Machine-learning estimates, not calculations

compound; theory; work of separation W_sep [J m-2]
cubic La(110)/tetragonal ZrH₂(112) stack; ML-r²SCAN+rVV10; 2.11